# Learned estimates of DFT results (not first-principles results)

La and Hf on each other's sites in LaHfN2 (space group Fd-3m) (charge: 0) was studied in ML-r²SCAN, where its site-exchange energy for two neighboring atoms equals 0.41 eV.
One rhodium and one indium atom with their lattice sites swapped in Hf-Rh-In compound HfRhIn5 (space group P4/mmm) (charge: 0) was studied in ML-r²SCAN, where its site-exchange energy for two neighboring atoms equals 1.66 eV.
One bismuth and one iridium atom with their lattice sites swapped in bismuth iridium oxide Bi5Ir2O12 (space group C2/m) (charge: 0) was studied in ML-r²SCAN, where its site-exchange energy for two neighboring atoms equals 1.40 eV.
One antimony and one gold atom with their lattice sites swapped in zirconium gold antimonide ZrAuSb2 (space group Amm2) (charge: 0) was studied in ML-r²SCAN, where its site-exchange energy for two neighboring atoms equals 1.27 eV.
One iron and one silicon atom with their lattice sites swapped in scandium iron silicide Sc2FeSi2 (space group C2/m) (charge: 0) was studied in ML-r²SCAN, where its site-exchange energy for two neighboring atoms equals 2.05 eV.
One osmium and one titanium atom with their lattice sites swapped in Ti2ReOsW2C2 (space group P63/mmc) (charge: 0) was studied in ML-r²SCAN, where its site-exchange energy for two neighboring atoms equals 1.83 eV.
Within ML-r²SCAN, one silver and one selenium atom with their lattice sites swapped in CsAg2PSe3S (space group Ama2) (charge: 0) is found to have a site-exchange energy for two neighboring atoms of 2.04 eV.
Within ML-r²SCAN, one iridium and one niobium atom with their lattice sites swapped in Mn-Nb-Cr-Ir compound MnNb6Cr5Ir2 (space group P-4m2) (charge: 0) is found to have a site-exchange energy for two neighboring atoms of 0.55 eV.
One lanthanum and one molybdenum atom with their lattice sites swapped in lanthanum molybdenum oxide La2MoO6 (space group P2/c) (charge: 0) was studied in ML-r²SCAN, where its site-exchange energy for two neighboring atoms equals 3.05 eV.
Within ML-r²SCAN+rVV10, one oxygen and one aluminum atom with their lattice sites swapped in sodium aluminum oxide Na3AlO3 (space group C2/m) (charge: 0) is found to have a site-exchange energy for two neighboring atoms of 8.80 eV.
Within ML-r²SCAN, Mg and Ru on each other's sites in Ru2Mg3 (space group P-3m1) (charge: 0) is found to have a site-exchange energy for two neighboring atoms of 1.31 eV.
One lithium and one tellurium atom with their lattice sites swapped in lithium telluride LiTe2 (space group Pa-3) (charge: 0) was studied in ML-r²SCAN, where its site-exchange energy for two neighboring atoms equals 1.50 eV.
Within ML-r²SCAN, one strontium and one lanthanum atom with their lattice sites swapped in lanthanum strontium oxide La2SrO2 (space group I4/mmm) (charge: 0) is found to have a site-exchange energy for two neighboring atoms of 0.51 eV.
Within ML-r²SCAN, one zinc and one scandium atom with their lattice sites swapped in Pr-Sc-Zn compound PrSc4Zn8 (space group I4/mmm) (charge: 0) is found to have a site-exchange energy for two neighboring atoms of 1.18 eV.
In and Sc on each other's sites in ScIn7N8 (space group Cm) (charge: 0) was studied in ML-r²SCAN, where its site-exchange energy for two neighboring atoms equals -0.36 eV.
One cobalt and one lanthanum atom with their lattice sites swapped in La-Co-Ga compound LaCo4Ga6 (space group P-6m2) (charge: 0) was studied in ML-r²SCAN, where its site-exchange energy for two neighboring atoms equals 3.43 eV.